Surrogate-model predictions

| compound | symmetry | system | method | remark | result |
|---|---|---|---|---|---|
| zinc blende gallium arsenide | - | Br replacing As paired with Cl in an interstitial position | ML-estimated HSE | shallow levels aren't counted | trap level Et − Ev (+/-) 1.29 eV |
| α-alumina | - | C replacing O paired with Fe replacing Al | ML-estimated HSE | shallow levels aren't counted | trap level Et − Ev (6+/5+) 0.37 eV |
| ferroelectric orthorhombic hafnium oxide | - | Y replacing Hf paired with Cr in an interstitial position | surrogate HSE | shallow levels aren't counted | trap level Et − Ev (0/-) 4.03 eV |
| molybdenite (molybdenum disulfide) | P6₃/mmc, #194 | Hf replacing Mo paired with Mg replacing Mo | ML-estimated HSE | shallow levels aren't counted | trap level Et − Ev (2-/3-) 1.29 eV |
| diamond (carbon) | - | substitutional Bi atom paired with a substitutional Mg atom | ML-HSE | shallow levels aren't counted | trap level Et − Ev (+/0) 2.99 eV |
| bixbyite indium oxide | - | Mo replacing In paired with Cu in an interstitial position | ML-estimated HSE | shallow levels aren't counted | trap level Et − Ev (5+/4+) 0.48 eV |
| cubic zinc selenide | - | Hf replacing Zn paired with La replacing Zn | estimated HSE | shallow levels aren't counted | trap level Et − Ev (2+/+) 1.73 eV |
| wurtzite aluminum nitride | P6₃mc, #186 | Fe replacing Al paired with H in an interstitial position | estimated HSE | shallow levels aren't counted | trap level Et − Ev (+/0) 1.98 eV |
| beta-Ga2O3 | C2/m | Mo on Ga's site next to Y on Ga's site | ML-estimated HSE | shallow levels aren't counted | trap level Et − Ev (3+/2+) 1.35 eV |
| HfZrO₄ (HZO) | Pc, #7 | Ge replacing Zr paired with Na replacing Hf, ordered alloy | ML-predicted HSE | shallow levels aren't counted | trap level Et − Ev (0/-) 1.07 eV |
| diamond-cubic germanium | Fd3̄m, #227 | Cr in an interstitial position paired with Cu in an interstitial position | ML-estimated HSE | shallow levels aren't counted | trap level Et − Ev (2+/+) 0.31 eV |
| hexagonal La2O3 | P-3m1 | La on O's site next to a vacancy of La | estimated HSE | shallow levels aren't counted | trap level Et − Ev (4+/2+) 1.51 eV |
| wurtzite gallium nitride | - | Mg replacing Ga paired with W replacing Ga | ML-HSE | shallow levels aren't counted | trap level Et − Ev (2+/+) 1.64 eV |
| CaF2 | Fm-3m | N on F's site next to Y on Ca's site | ML-HSE | shallow levels aren't counted | trap level Et − Ev (0/-) 4.52 eV |
| β-silicon nitride | P6₃/m, #176 | Mg replacing Si paired with Sn replacing Si | estimated HSE | shallow levels aren't counted | trap level Et − Ev (-/2-) 1.56 eV |
| Si₂N₂O (disilicon dinitride oxide) | Cmc2₁, #36 | Li replacing Si paired with H in an interstitial position | surrogate HSE | shallow levels aren't counted | trap level Et − Ev (+/0) 0.49 eV |
| α-quartz germanium dioxide | P3₁21, #152 | C replacing Ge paired with K in an interstitial position | ML-HSE | shallow levels aren't counted | trap level Et − Ev (+/-) 4.42 eV |
| alpha-quartz silica | - | Y replacing Si paired with C in an interstitial position | ML-predicted HSE | shallow levels aren't counted | trap level Et − Ev (+/0) 3.55 eV |
| zinc blende silicon carbide | - | Be replacing Si paired with N replacing C | ML-HSE | shallow levels aren't counted | trap level Et − Ev (0/-) 0.6 eV |
| cubic Sc2O3 | Ia-3 | N on O's site next to S on O's site | ML-predicted HSE | shallow levels aren't counted | trap level Et − Ev (3+/+) 1.99 eV |
| tetragonal strontium titanate | - | Fe replacing Ti paired with Y replacing Sr | ML-predicted HSE | shallow levels aren't counted | trap level Et − Ev (3+/2+) 0.35 eV |
| zircon (ZrSiO₄) | - | B replacing Zr paired with a Si vacancy | surrogate HSE | shallow levels aren't counted | trap level Et − Ev (0/-) 1.46 eV |
| MgO | Fm-3m | As on Mg's site next to Sc on Mg's site | ML-HSE | shallow levels aren't counted | trap level Et − Ev (2+/0) 4.36 eV |
| wurtzite ZnO | P63mc | Li on Zn's site next to Sr on Zn's site | surrogate HSE | shallow levels aren't counted | trap level Et − Ev (0/-) 0.36 eV |
| monoclinic zirconia | - | B replacing Zr paired with F replacing O | surrogate HSE | shallow levels aren't counted | trap level Et − Ev (2+/+) 0.57 eV |
| 2H-tungsten diselenide | - | Sc replacing W paired with H in an interstitial position | estimated HSE | shallow levels aren't counted | trap level Et − Ev (0/-) 0.31 eV |
| C-type yttrium oxide | - | S replacing O paired with K in an interstitial position | ML-HSE | shallow levels aren't counted | trap level Et − Ev (0/-) 5.39 eV |
| InGaZnO₄ (IGZO) | P2/m, #10 | Lu replacing Ga paired with Si replacing In, ordered alloy | ML-HSE | shallow levels aren't counted | trap level Et − Ev (2+/+) 0.04 eV |
| wurtzite beryllium oxide | P6₃mc, #186 | C replacing O paired with Y replacing Be | ML-estimated HSE | shallow levels aren't counted | trap level Et − Ev (5+/4+) 0.19 eV |
| diamond cubic silicon | - | vacancy paired with Ni in an interstitial position | ML-estimated HSE | shallow levels aren't counted | trap level Et − Ev (0/-) 0.57 eV |
| anatase TiO2 | I41/amd | Al on Ti's site next to S on O's site | surrogate HSE | shallow levels aren't counted | trap level Et − Ev (5+/3+) 1.94 eV |
| zinc-blende AlAs | F-43m | La on Al's site next to Re on Al's site | ML-estimated HSE | shallow levels aren't counted | trap level Et − Ev (0/-) 1.95 eV |